Surrogate-model predictions

crystal; space group; case; functional; result
rutile TiO2; No. 136; As_O-V_Ti complex; estimated hybrid DFT (HSE06); binding energy (positive if they attract) (As_O(+5) + v_Ti(-4) → As_O–v_Ti(+1)) 3.46 eV
zircon-type HfSiO4; -; substitutional Ge impurity at the Si site next to an interstitial vanadium atom; ML-estimated hybrid DFT (HSE06); binding energy (positive if they attract) (between neutral defects) 0.64 eV
ZnO; -; Li_Zn-Cl_i complex; surrogate hybrid DFT (HSE06); binding energy (positive if they attract) (Fermi level at the valence band's top) 1.01 eV
hexagonal BN; -; La_B-Zr_B complex; ML-hybrid DFT (HSE06); binding energy (positive if they attract) (La_B(0) + Zr_B(-1) → La_B–Zr_B(-1)) 1.21 eV